Estimated by a model fitted to DFT

polar orthorhombic HfO2, single Re atom replacing Hf next to Ti substituting for Hf by ML-predicted HSE06 (remark: shallow levels aren't counted) → E(0/-1) − E_VBM 4.02 eV